Approximate values from a learned model (not simulated directly):

According to ML-r2SCAN+rVV10, 1L Sb2Te3 in contact with W(110) has a Wad (unrelaxed) of 3.14 J/m2.

At the ML-r2SCAN+rVV10 level, 1L PbI2 in contact with HfSiS shows a Wad (unrelaxed) of 0.23 J/m2.

According to ML-r2SCAN+rVV10, monolayer GaSe on Mo(111) has a Wad (unrelaxed) of 2.38 J/m2.

At the ML-r2SCAN+rVV10 level, 1L WSSe (Se side down) in contact with IrO2(110) shows a Wad (unrelaxed) of 0.51 J/m2.

At the ML-r2SCAN+rVV10 level, 1L PdSe2 in contact with Zn(10-10) shows a Wad (unrelaxed) of 0.54 J/m2.

At the ML-r2SCAN+rVV10 level, 1L GeS in contact with 1T-TaSe2 shows a Wad (unrelaxed) of 0.32 J/m2.

According to ML-r2SCAN+rVV10, 1L WSSe (Se side down) in contact with AuAl2(111) has a Wad (unrelaxed) of 0.48 J/m2.

At the ML-r2SCAN+rVV10 level, 1L α-In2Se3 (octahedral In down) in contact with Ru(10-10) shows a Wad (unrelaxed) of 3.99 J/m2.